Estimates only: a machine-learned model predicted what each named method would give, and no value below is a calculation or measurement. Some random noise has been added.

At the ML-estimated r²SCAN level, the interface segregation energy (lowest-energy interface site minus semiconductor bulk site) for N at a site normally held by Si sitting between the Zr5Ge3 film and the SiGe(100) surface (remark: an idealized interface) is -5.30 eV.
For the P-Fe pair (P_O–Fe_i) in Si2N2O (No. 36), the E_bind for neutral defects (isolated defects minus complex) expected from ML-estimated HSE06 is 4.46 eV.
With exchange and correlation described by ML-estimated HSE06, the binding energy (energy released on pairing) for neutral defects for the Y-Fe pair (Y_Si–Fe_Si) in zincblende SiGe (chemically ordered alloy) is 1.1 eV.
For reference, the ML-estimated HSE06 binding energy (positive if they attract) (between neutral defects) for Zr on Si's site next to interstitial Ti in Si2N2O (Cmc21) is 1.2 eV.
For reference, the ML-estimated r²SCAN interfacial dopant segregation energy for an extra Al atom between lattice sites at the interface between Sr (fcc) and Si(110) (remark: an idealized interface) is -2.6 eV.
This section concerns Rh(111) deposited over 9.2e14 H atoms per square centimetre on ThO2(111) (remark: not checked against measurements), whose relaxed work of separation in ML-estimated r²SCAN is about 0.7 J m-2.
Going by ML-estimated HSE06, the binding energy E<sub>b</sub> for neutral pair from neutral constituents (positive means attraction) for substitutional bismuth next to a niobium interstitial in Ge (germanium) should be 0.16 eV.
Note on In(101)/VC(001) with Mg at a coverage of 0.44 ML between film and substrate (remark: this method has passed no lab check, and failed one on pairs that react): relaxed film-substrate work of separation with ML-estimated r2SCAN+rVV10 is 1.6 J m-2.
For the work of adhesion (energy per area to part the interface into relaxed surfaces, leaving the impurity where the energy is lower) for Re(0001) deposited over an amount of F equivalent to 0.38 ML on MgO(110) (remark: this method failed a lab check: a work of adhesion's change between two substrates), the ML-estimated r2SCAN+rVV10 value is about 1.87 J m-2.
In this work, the binding energy Eb (neutral pair from neutral constituents, energy released on pairing) for Au on Ge's site next to Bi on Ge's site in diamond-cubic Ge (Fd-3m) at the ML-estimated HSE06 level is 1.0 eV.
The ML-estimated r²SCAN number for the segregation energy per dopant atom of B on the Ge sublattice at the boundary between Ge(100) and a film of NbN (remark: an idealized interface) is 0.3 eV.
The pairing energy (positive = bound) for neutral pair from neutral constituents for a vacancy of Ge next to Sn on Si's site in zinc-blende SiGe (F-43m, an ordered alloy), according to ML-estimated HSE06, is 0.9 eV.
The ML-estimated HSE06 pairing energy (neutral pair from neutral constituents, positive = bound) for the B(Si)-Ga(Ge) complex in zinc-blende SiGe (an ordered alloy) is -0.2 eV.
